* Mn2P2O7 [C2/m]: ML-HSE06 hybrid DFT high-frequency dielectric constant 2.9
* trigonal magnesium hexafluorostannate [P-31c]: ML-r2SCAN+rVV10 estimated E_gap 6.2 eV
* cubic Mg3InSe4 [P-43m]: ML-r2SCAN+rVV10 estimated E_gap 0.0 eV
* tetragonal NaSeH [P4/nmm]: ML-HSE06 hybrid DFT estimated E_gap 3.4 eV